At the ML-DFT-r2SCAN level, a crystalline Ti gate on ZrO2 (remark: a learned potential made the glass; this method failed a lab check) shows a gate electrode EWF of 3.58 eV.

According to ML-r²SCAN+rVV10 with HSE06 band edges, an Y (0001)/Si2N2O (010) stack has an Ec − EF at the interface of 3.25 eV.

At the ML-DFT-r2SCAN level, Mo2O3(PO4)2 (Pnma) shows an electron effective mass of 5.1 m_e.

According to ML-DFT-r2SCAN, the CuAl/InP (001) contact has an interface energy of 0.87 J/m2.

According to ML-DFT-HSE06, SrTaO3F (P21/c) has an estimated Eg of 5.49 eV.

At the ML-DFT-r2SCAN level, Mn2InSbO6 (P21/c) shows a static relative permittivity of 21.5.

According to ML-r²SCAN+rVV10, Cs2Pb2BrF5 (Amm2) has an electron effective mass of 0.55 m_e.

At the ML-r²SCAN+rVV10 with HSE06 band edges level, Pb(001) on TiO2-ended BaTiO3(001) (cubic perovskite structure) shows an Ec − EF at the interface of 0.03 eV.

According to ML-DFT-r2SCAN, Cu and Fe on each other's sites in Fe3Cu (P4/mmm) (charge: 0) has an antisite pair formation energy (nearby sites) of -0.12 eV.

At the ML-r²SCAN+rVV10 with HSE06 band edges level, the Cr_Cd defect in CdZnSe2 (Pmn21) (remark: further charges may be stable) shows a (+/0) defect level above the top of the valence band of 0.56 eV.

According to ML-DFT-HSE06, MgCd9Hg2Se4S8 (P1) has an ε_inf of 5.66.

At the ML-r²SCAN+rVV10 level, Ir (111)/monolayer HfSe2 shows an unrelaxed work of separation W_sep of 1.15 J/m2.

At the ML-RPBE level, the (001) surface plane of La3Ga11 (Immm) shows a DFT-RPBE adsorption energy E_ads of H of 0.00 eV.

According to ML-DFT-r2SCAN, Ta5F3 (I4132) has a room-temperature resistivity of 137 micro-ohm cm.

At the ML-r²SCAN, quasi-harmonic to first order level, U2IrC2 (I4/mmm) shows a mean linear thermal expansion coefficient at 300 K from r2SCAN of 6.4 10⁻⁶/K.

At the ML-r²SCAN+rVV10 with HSE06 band edges level, Pm-3m TmMg(100) on Fm-3m LiF(100) (remark: this method failed a lab check; 4f levels left out) shows an Ec − EF at the interface of 3.69 eV.

According to ML-DFT-r2SCAN, ZrTiMn14 (Cmmm) has an intraband plasma frequency of 2.29 eV.

At the ML-r²SCAN+rVV10 with HSE06 band edges level, the NbPd3 (112)/LuN (100) contact (remark: this method failed a lab check) shows an Ec − EF at the interface of -0.08 eV.

According to ML-DFT-r2SCAN, a neutral Te vacancy in PdPuTe2 (P21/c) (Te-rich) has a defect formation energy of 2.11 eV.

According to ML-DFT-HSE06, ScGeSe (P4/nmm) has an estimated Eg of 0.00 eV.

According to ML-r²SCAN+rVV10, the (010) surface plane of CaAgBi (Pnma) has a specific surface energy of 0.80 J/m2.

At the ML-DFT-HSE06 level, NiIr3O6 (P2/m) shows an estimated Eg of 0.00 eV.

At the ML-r²SCAN+rVV10 level, NbSCl (F-43m) shows a shear elastic modulus of 32.0 GPa.

According to ML-DFT-r2SCAN, Ba2(O2)F2 (C2/m) (remark: without LO-TO splitting) has a highest Γ-point phonon frequency of 880 cm⁻¹.